- In0.4375Al0.5Ga0.0625As0.75Sb0.25/CdSe heterojunction on InP0.8125Sb0.1875(110): ML-HSE06 + SOC (remark: this method failed a lab check) valence band offset ΔEv (positive if lower in CdSe) 0.86 eV
- GaAs0.1875Sb0.8125/AlAs0.5625Sb0.4375 heterojunction on GaSb(001): ML-HSE06 + SOC (remark: this method failed a lab check) valence band offset ΔEv (positive if lower in AlAs0.5625Sb0.4375) 0.57 eV
- Zn0.75Mg0.25Se/Al0.5625Ga0.4375As heterojunction on In0.035Al0.965As(001): ML-HSE06 + SOC (remark: this method failed a lab check) valence band offset ΔEv (positive if lower in Al0.5625Ga0.4375As) -0.89 eV
- AlAs/InSb heterojunction on GaAs(110): ML-HSE06 + SOC (remark: this method failed a lab check) valence band offset ΔEv (positive if lower in InSb) -2.02 eV
- In0.0625Al0.3125Ga0.625Sb/InAs0.0625P0.9375 heterojunction on GaSb(110): ML-HSE06 + SOC (remark: this method failed a lab check) valence band offset ΔEv (positive if lower in InAs0.0625P0.9375) 0.75 eV
- GaP0.3125Sb0.6875/InAs on Ge0.90625Sn0.09375(110): ML-HSE06 + SOC (remark: this method failed a lab check) valence band offset ΔEv (positive if lower in InAs) 0.30 eV
- CdSe/In0.375Al0.3125Ga0.3125As heterojunction on GaAs(001): ML-HSE06 + SOC (remark: this method failed a lab check) valence band offset ΔEv (positive if lower in In0.375Al0.3125Ga0.3125As) -0.59 eV
- Cd0.25Zn0.75O/Al0.5625Ga0.4375N heterojunction on Al0.625Ga0.375N(0001): ML-HSE06 + SOC (remark: this method failed a lab check) valence band offset ΔEv (positive if lower in Al0.5625Ga0.4375N) 0.67 eV
- Al0.8125Ga0.1875As/In0.125Al0.875As heterojunction on Ge(110): ML-HSE06 + SOC (remark: this method failed a lab check) valence band offset ΔEv (positive if lower in In0.125Al0.875As) -0.03 eV
- MgSe0.125Te0.875/Zn0.4375Cd0.5625Te heterojunction on MgTe(001): ML-HSE06 + SOC (remark: this method failed a lab check) valence band offset ΔEv (positive if lower in Zn0.4375Cd0.5625Te) -0.77 eV
- Si0.09375Sn0.90625/Si0.875Sn0.125 heterojunction on Si(001): ML-HSE06 + SOC (remark: this method failed a lab check) valence band offset ΔEv (positive if lower in Si0.875Sn0.125) 0.82 eV
- InAs/Hg0.1875Zn0.0625Cd0.3125Mg0.4375S0.75Se0.25 heterojunction on InAs(110): ML-HSE06 + SOC (remark: this method failed a lab check) valence band offset ΔEv (positive if lower in Hg0.1875Zn0.0625Cd0.3125Mg0.4375S0.75Se0.25) 1.16 eV
- InP/In0.125Al0.6875Ga0.1875As0.625Sb0.375 on InP(001): ML-HSE06 + SOC (remark: this method failed a lab check) valence band offset ΔEv (positive if lower in In0.125Al0.6875Ga0.1875As0.625Sb0.375) -0.51 eV
- Hg0.5625Cd0.0625Mg0.375Te/CdTe on MgSe0.1875Te0.8125(110): ML-HSE06 + SOC (remark: this method failed a lab check) valence band offset ΔEv (positive if lower in CdTe) 0.05 eV
- In0.5Al0.25Ga0.25As/Zn0.3125Mg0.6875Se heterojunction on InP(001): ML-HSE06 + SOC (remark: this method failed a lab check) valence band offset ΔEv (positive if lower in Zn0.3125Mg0.6875Se) 1.38 eV
- Al0.625Ga0.375As0.375P0.625/In0.125Ga0.875As heterojunction on InP(001): ML-HSE06 + SOC (remark: this method failed a lab check) valence band offset ΔEv (positive if lower in In0.125Ga0.875As) -0.43 eV
- AlAs0.25Sb0.75/Cd0.0625Mg0.9375Se0.9375Te0.0625 on GaSb(001): ML-HSE06 + SOC (remark: this method failed a lab check) valence band offset ΔEv (positive if lower in Cd0.0625Mg0.9375Se0.9375Te0.0625) 1.74 eV
- AlAs/GaAs0.9375Sb0.0625 on Si0.5Ge0.5(110): ML-HSE06 + SOC (remark: this method failed a lab check) valence band offset ΔEv (positive if lower in GaAs0.9375Sb0.0625) -0.73 eV
- AlAs0.625Sb0.375/Al0.375Ga0.625As on InP(001): ML-HSE06 + SOC (remark: this method failed a lab check) valence band offset ΔEv (positive if lower in Al0.375Ga0.625As) -0.05 eV
- In0.9375Al0.0625As0.875Sb0.125/In0.6875Al0.1875Ga0.125As on InAs(001): ML-HSE06 + SOC (remark: this method failed a lab check) valence band offset ΔEv (positive if lower in In0.6875Al0.1875Ga0.125As) 0.12 eV
- Hg0.375Zn0.625S0.625Se0.375/ZnSe heterojunction on MgS(110): ML-HSE06 + SOC (remark: this method failed a lab check) valence band offset ΔEv (positive if lower in ZnSe) -0.03 eV
- AlAs0.375Sb0.625/Al0.25Ga0.75P0.6875Sb0.3125 heterojunction on Ge(110): ML-HSE06 + SOC (remark: this method failed a lab check) valence band offset ΔEv (positive if lower in Al0.25Ga0.75P0.6875Sb0.3125) 0.32 eV
- Hg0.5Cd0.5Te/Cd0.5Mg0.5Te heterojunction on Hg0.625Zn0.375Te(001): ML-HSE06 + SOC (remark: this method failed a lab check) valence band offset ΔEv (positive if lower in Cd0.5Mg0.5Te) 0.62 eV
- In0.125Ga0.875As0.25Sb0.75/InAs0.875Sb0.125 on GaAs(001): ML-HSE06 + SOC (remark: this method failed a lab check) valence band offset ΔEv (positive if lower in InAs0.875Sb0.125) 0.41 eV
- Al0.4375Ga0.5625As/GaAs0.625Sb0.375 heterojunction on GaAs(001): ML-HSE06 + SOC (remark: this method failed a lab check) valence band offset ΔEv (positive if lower in GaAs0.625Sb0.375) -0.81 eV
- Al0.25Ga0.75N/In0.3125Al0.6875N heterojunction on AlN(10−10): ML-HSE06 + SOC (remark: this method failed a lab check) valence band offset ΔEv (positive if lower in In0.3125Al0.6875N) -0.21 eV
- In0.3125Ga0.6875P/MgS0.75Te0.25 heterojunction on InAs0.4375P0.5625(001): ML-HSE06 + SOC (remark: this method failed a lab check) valence band offset ΔEv (positive if lower in MgS0.75Te0.25) 1.01 eV
- In0.125Ga0.875As/In0.0625Al0.1875Ga0.75As0.75Sb0.25 on GaAs(110): ML-HSE06 + SOC (remark: this method failed a lab check) valence band offset ΔEv (positive if lower in In0.0625Al0.1875Ga0.75As0.75Sb0.25) -0.27 eV
- Si/Si0.71875Ge0.28125 heterojunction on Si0.8125Ge0.1875(001): ML-HSE06 + SOC (remark: this method failed a lab check) valence band offset ΔEv (positive if lower in Si0.71875Ge0.28125) -0.20 eV
- In0.125Al0.875As0.75P0.25/AlAs0.8125P0.1875 heterojunction on Ge(110): ML-HSE06 + SOC (remark: this method failed a lab check) valence band offset ΔEv (positive if lower in AlAs0.8125P0.1875) 0.08 eV
- MgS/Cd0.75Mg0.25S heterojunction on InP(001): ML-HSE06 + SOC (remark: this method failed a lab check) valence band offset ΔEv (positive if lower in Cd0.75Mg0.25S) -0.57 eV
- GaAs0.5P0.5/GaAs0.25Sb0.75 heterojunction on GaAs(001): ML-HSE06 + SOC (remark: this method failed a lab check) valence band offset ΔEv (positive if lower in GaAs0.25Sb0.75) -1.05 eV